Estimated by a model fitted to DFT

1. m-ZrO2, substitutional chlorine on the oxygen site next to an interstitial vanadium atom: ML-estimated HSE (remark: shallow levels aren't counted) (+3/+2) defect level above the top of the valence band 2.94 eV
2. 4H-SiC in #186, Bi_Si-Ti_Si: estimated HSE pair binding energy ((Bi_Si-Ti_Si)[-1] formed from Bi_Si[-1] + Ti_Si[0], positive means attraction) 0.26 eV
3. HfZrO4 (hafnium zirconium oxide) in #7, V_O-Hf_i, atomically ordered alloy: ML-predicted HSE pair binding energy (Fermi level at the host's own trapped hole's level, positive means attraction) -0.56 eV
4. polar orthorhombic HfO2 in #29, diffusion of the Mn_Hf-V_Hf complex, q = -1: ML-estimated r²SCAN migration barrier 2.67 eV
5. theta-Al2O3, As_O-Ga_Al: ML-HSE pair binding energy ((As_O-Ga_Al)[+2] formed from As_O[+2] + Ga_Al[0], positive means attraction) 0.23 eV
6. InGaZnO4 (indium gallium zinc oxide) in #10, Na_Zn-Na_Zn, atomically ordered alloy: ML-estimated HSE (remark: shallow levels aren't counted) (-1/-2) defect level above the top of the valence band 0.99 eV
7. Ge, Si_Ge-C_i: ML-predicted HSE pair binding energy ((Si_Ge-C_i)[0] formed from Si_Ge[0] + C_i[0], positive means attraction) 0.52 eV
8. low quartz (SiO2), I_O-N_O: surrogate HSE (remark: shallow levels aren't counted) (+2/+1) defect level above the top of the valence band 1.38 eV
9. Si, Cr_i-Cr_i: surrogate HSE pair binding energy ((Cr_i-Cr_i)[+2] formed from Cr_i[+1] + Cr_i[+1], positive means attraction) 0.21 eV
10. rutile SnO2 in P42/mnm, Hf on Sn's site next to Ti on Sn's site: ML-predicted HSE pair binding energy (neutral pair from neutral constituents, positive means attraction) 0.14 eV
11. wurtzite AlN in P63mc, Ga on N's site next to Zr on Al's site: surrogate HSE (remark: shallow levels aren't counted) (+3/+2) defect level above the top of the valence band 1.02 eV
12. tetragonal SnO in #129, Cr_i diffusion, q = +2: surrogate r²SCAN migration barrier 0.69 eV
13. h-BN in P63/mmc, Si on B's site next to interstitial Fe: surrogate HSE pair binding energy (Fermi energy at mid-gap, positive means attraction) 0.26 eV
14. GaN (gallium nitride), Al_Ga-Cl_i: ML-estimated HSE pair binding energy ((Al_Ga-Cl_i)[-1] formed from Al_Ga[0] + Cl_i[-1], positive means attraction) 0.33 eV
15. diamond (C), Pd_C-Be_i: surrogate HSE pair binding energy ((Pd_C-Be_i)[+2] formed from Pd_C[+1] + Be_i[+1], positive means attraction) 0.33 eV
16. zinc-blende GaAs in F-43m, In on Ga's site next to interstitial N: estimated HSE (remark: shallow levels aren't counted) (0/-1) defect level above the top of the valence band 0.74 eV